# A fitted model's guesses for known or invented materials (not first-principles results)

ML-r2SCAN+rVV10 predicts that rhombohedral FeCrO2(OH)2 (space group R3m, no. 160) has a predicted Eg of 1.07 eV.

ML-r2SCAN+rVV10 predicts that amorphous Al52Sc37Si11 oxynitride with 50% N (remark: a learned potential made the glass) has a Young's modulus E of 166 GPa.